compound	space group	theory	result
orthorhombic N1 O3 P1 Ra2	Pnma	ML-DFT-r2SCAN	Young's modulus of elasticity 92 GPa
rhombohedral B12 Mo5	R-3m	ML-DFT-r2SCAN	average volume per atom 8.9 Å³ per atom
trigonal cadmium metaarsenate (CdAs2O6)	P-31m	ML-DFT-r2SCAN	mean energy of the longitudinal polar phonons 63 meV
CaNi3Co2H12	P-4m2	ML-DFT-r2SCAN	net magnetization 0.01 T
Ni2MnV3(PO4)6	P1	ML-r2SCAN+U	single-crystal elastic constant C33 221 GPa
tetragonal Cs4 Hg1 I6	P4/mnc	ML-r2SCAN+rVV10	Pugh's ductility index (B/G) 1.9
monoclinic C2 Cd3 Rh1	Cm	ML-DFT-r2SCAN	ε″ (interband, 1.5 eV) 15
tetragonal Ga7 Sb1 Sr2	P-4m2	ML-DFT-r2SCAN	optical reflectivity R at 650 nm 60 %
cubic Ag7 Pt3 Sb3 Sn4	F-43m	ML-DFT-r2SCAN	lowest plasmon energy 12 eV
La3Al8Pd6Pt2S	R-3m	ML-DFT-r2SCAN	optical reflectivity R at 650 nm 58 %
monoclinic Hg1 Pd1 Sc1 Sn1	C2/m	ML-DFT-r2SCAN	DFT+SOC formation energy -0.6 eV/atom
tetragonal Mo1 Rh2 V3	P4/mmm	ML-DFT-r2SCAN	real part of the dielectric function at 633 nm -7
monoclinic CsNaH6C12O4	Cm	ML-r2SCAN+rVV10	estimated a_V (lowest direct gap) 0.9 eV
orthorhombic Ag4 Ga2 Gd1 La1 Se8	Pmn21	ML-DFT-r2SCAN	Poisson ratio 0.37
orthorhombic lanthanum niobate (LaNbO4)	Pnc2	ML-r2SCAN+U	θ_D 399 K
triclinic lithium dichromate (Li2Cr2O7)	P-1	ML-DFT-r2SCAN	phonon contribution to the Helmholtz free energy (T = 100 K) 76 meV per atom